## LaBr4Cl (space group #4)
ML-r2SCAN+rVV10 results
remark: without LO-TO splitting
top zone-centre optical mode: 242 cm-1

## (110) Zr2Mn3Ge4 surface (space group #62)
ML-DFT-r2SCAN results
surface formation energy: 1.52 J m-2

## Sr3PBrCl2 (space group P4/mmm)
ML-r2SCAN+rVV10 results
effective mass of holes: 0.66 mₑ

## KUAl2(PO4)3·2H2O (space group #15)
ML-DFT-HSE06 results
ε_∞: 2.65